ML estimates:

cubic CaS (100) on a tetragonal CuInS₂ (101) substrate by ML-r2SCAN+rVV10 with HSE06 band edges => valence band offset ΔEv (positive if lower in the substrate) -0.69 eV
Fm-3m SrF2(110) on I-42d CuInTe2(001) by ML-r2SCAN+rVV10 with HSE06 band edges => valence band offset ΔEv (positive if lower in the substrate) -3.69 eV
Pm-3m BaSnO3(110) on Fm-3m KBr(110) by ML-r2SCAN+rVV10 with HSE06 band edges => valence band offset ΔEv (positive if lower in the substrate) 0.12 eV
cubic SrN₂O₆ (100) on a B1 LiF (100) substrate by ML-r2SCAN+rVV10 with HSE06 band edges => valence band offset ΔEv (positive if lower in the substrate) 0.53 eV